Task: estimate the ML-DFT (r2SCAN) result for Zr at infinite dilution in chromium metal (Cr) (No. 194).
Answer: enthalpy of solution from the pure element 1.39 eV

Q: What does ML-HSE06+SOC give for the junction between In₀.₄₃₇₅Ga₀.₅₆₂₅Sb and Al₀.₁₂₅Ga₀.₈₇₅Sb, strained to InAs (001) (remark: this method failed a lab check)?
A: The conduction-band edge of Al₀.₁₂₅Ga₀.₈₇₅Sb above that of In₀.₄₃₇₅Ga₀.₅₆₂₅Sb is 0.20 eV.

Q: What does ML-r2SCAN+rVV10 give for monolayer ZrS3 on ZrSiTe?
A: The unrelaxed work of separation W_sep is 0.28 J m-2.

Task: estimate the ML-r2SCAN with HSE06 band edges result for a B-on-O substitution (B_O) in tilasite (CaMg(AsO₄)F) (remark: further charges may be stable).
Answer: (+/0) charge transition level above the VBM 3.73 eV

Q: What does ML-r2SCAN+rVV10 give for monolayer MoTe₂ contacted by ZrSiSe?
A: The unrelaxed work of separation W_sep is 0.31 J m-2.

Q: What does ML-r2SCAN+U give for ZnMoF₆ (No. 2) (at a temperature of 300 K)?
A: The isotopically pure lattice thermal conductivity is 3.3 W/mK.

Q: What does ML-DFT (r2SCAN) give for Ga₄O₃(BO₃)₂ (No. 12)?
A: The bulk modulus is 161 GPa.

Task: estimate the ML-DFT (r2SCAN) result for the (112) surface of LuMn₂Ge₂ (No. 139).
Answer: E_surf 1.22 J m-2

Q: What does ML-DFT (r2SCAN) give for Zr₂AgGa (No. 123)?
A: The bulk modulus is 114 GPa.

Q: What does ML-DFT (r2SCAN) give for Rh5Zn4Ge (P4/mmm)?
A: The ω_p is 5.27 eV.

Q: What does ML-r2SCAN+rVV10 give for P63/mmc MgMoN2(10-10) on C2221 Y3TaO7(010) (remark: this method failed a lab check)?
A: The ideal work of separation (W_sep) is 1.45 J m-2.

Task: estimate the ML-DFT (r2SCAN) result for Ac3In2N3 (P2/m).
Answer: bulk modulus 66 GPa

Task: estimate the ML-r2SCAN with HSE06 band edges result for N on O's site in Sc2Mo3O12 (Pbcn) (remark: further charges may be stable).
Answer: (+/0) charge transition level above the VBM 1.56 eV

Task: estimate the ML-DFT (r2SCAN) result for Cu/a-ZrO₂ (remark: a learned potential made the glass; this method failed a lab check).
Answer: effective workfunction Φ_eff 4.08 eV

Q: What does ML-DFT (r2SCAN) give for La4AgIn (C2/c)?
A: The ω_p is 2.18 eV.

Task: estimate the ML-DFT (r2SCAN) result for Li₆Pa₂Ge₄Se₃S₉ (No. 2) (temperature: 300).
Answer: average lattice thermal conductivity κ_L at 300 K without isotope scattering (Boltzmann transport equation, r2SCAN) 1.37 W/mK

Task: estimate the ML-DFT (r2SCAN) result for V3Y on amorphous Al2O3 (remark: a learned potential made the glass).
Answer: unrelaxed work of separation 3.27 J m-2

Task: estimate the ML-optB86b-vdW result for SrNb₃SiNi₆S₈ (No. 12).
Answer: formation energy from the elements -0.91 eV/atom

Task: estimate the ML-DFT (r2SCAN) result for Cr₁₃Ru₁₆ (No. 217).
Answer: formation energy from the elements 0.12 eV/atom

Q: What does ML-DFT (r2SCAN) give for amorphous YTaB (atomic ratio Y:Ta:B = 39:18:43) (remark: a learned potential made the glass)?
A: The energy of formation is -0.14 eV/atom.

Task: estimate the ML-r2SCAN+D4 result for the (0001) surface of Nd₃CuSnS₇ (No. 173) (remark: 4f levels left out).
Answer: ionization potential (IP) 5.46 eV

Task: estimate the ML-HSE06 with spin-orbit coupling where it matters, over all directions result for Ag₂GaCrO₄ (No. 10).
Answer: effective mass of electrons 0.52 m_0

Task: estimate the ML-r2SCAN with HSE06 band edges result for Sc on Mg's site in MgGeP2 (I-42d) (in the growth that favours it most) (remark: further charges may be stable).
Answer: formation energy with the Fermi level at midgap 1.53 eV

Task: estimate the ML-r2SCAN+rVV10 result for BaAs (No. 189).
Answer: effective mass of electrons 0.29 m_0

Task: estimate the ML-r2SCAN+rVV10 result for Ba₅Sr₄In₃P₇ (No. 71).
Answer: ω_p 1.12 eV

Task: estimate the ML-G0W0 with spin-orbit coupling result for ZnBeSi₂N₄ (No. 7).
Answer: estimated band gap E_g 6.57 eV

Q: What does an ML model of the study of adsorption in HSE06 (starting from r2SCAN's structures) give for the (031) surface of Y₂Co₃Si₅ (No. 72)?
A: The ΔE_ads(CO) at the HSE06 level is -2.12 eV.

Q: What does ML-HSE06+SOC give for the junction between Zn₀.₈₁₂₅Cd₀.₁₈₇₅S₀.₆₂₅Se₀.₃₇₅ and In₀.₁₂₅Al₀.₈₇₅As, strained to GaAs (001) (remark: this method failed a lab check)?
A: The valence-band edge of Zn₀.₈₁₂₅Cd₀.₁₈₇₅S₀.₆₂₅Se₀.₃₇₅ above that of In₀.₁₂₅Al₀.₈₇₅As is -0.86 eV.

Task: estimate the ML model of a dielectric-dependent hybrid+SOC result for the junction between LaIn₀.₂₅Lu₀.₇₅O₃ and LaScO₃, strained to YLuO₃ (001) (remark: this method failed a lab check).
Answer: conduction-band edge of LaScO₃ above that of LaIn₀.₂₅Lu₀.₇₅O₃ -0.25 eV

Q: What does ML-hybrid DFT (HSE06) give for Ge₂WS₂O₄ (No. 4)?
A: The estimated band gap E_g is 2.30 eV.

Q: What does ML-DD-RSH-CAM give for a La-on-Sr substitution (La_Sr) in SrCa₂O₃ (No. 164) (remark: further charges may be stable)?
A: The (+/0) charge transition level above the VBM is 6.33 eV.

Task: estimate the ML-r2SCAN with HSE06's shift result for amorphous Sb69Sr25W6 oxide (remark: a learned potential made the glass; this method failed a lab check).
Answer: estimated optical gap E_opt from Tauc extrapolation 3.53 eV